Machine-learned estimates follow: all values approximate what the named method would give, and none is a calculation or measurement. Some random noise has been added.

Entry for Cu(111) deposited over O at 2.6 atoms per nm² on rutile-structured RuO2(110) (remark: this method has passed no lab check, and failed one on pairs that react): ML-estimated r2SCAN+rVV10 relaxed work of separation (impurity left on the energetically preferred surface) = about 1.6 J m⁻².
In this work, the relaxed work of adhesion for a layer of Ni(111) on a substrate of Al2O3(100) (β-gallia type) with 0.10 ML of C sandwiched between them (remark: this method failed a lab check: a work of adhesion's change between two substrates) at the ML-estimated r2SCAN+rVV10 level is 0.7 J m⁻².
Evaluating the impurity-modified work of separation for Ru(0001) deposited over 6.2 atoms/nm² of P on C-terminated tungsten carbide-structured WC(0001) (remark: not checked against measurements) with ML-estimated DFT (r2SCAN) gives 1.6 J m⁻².
The short answer is that the ML-estimated r2SCAN+rVV10 relaxed work of adhesion for Al3Sc(111) bonded to molybdenum disilicide-structured WSi2(001) with 8.5 atoms of P per square nanometre in between (remark: this method has passed no lab check, and failed one on pairs that react) is about 1.6 J m⁻².
